Approximate values from a learned model for real and hypothetical materials

ML-r2SCAN shifted to the HSE06 gap run on Tl5Sr2NaSiF14 in P-3m1 finished: direct-transition absorption coefficient α(589 nm) = 0.0 per μm
ML-r2SCAN shifted to the HSE06 gap run on Li2MgFeH3F3 in P-1 finished: direct-transition absorption coefficient α(589 nm) = 0.0 per μm
ML-r2SCAN shifted to the HSE06 gap run on CsS2AtO8 in P-31c finished: direct-transition absorption coefficient α(589 nm) = 0.0 per μm
ML-r2SCAN shifted to the HSE06 gap run on ZnNa2K2SiF10 in P212121 finished: direct-transition absorption coefficient α(589 nm) = 0.0 per μm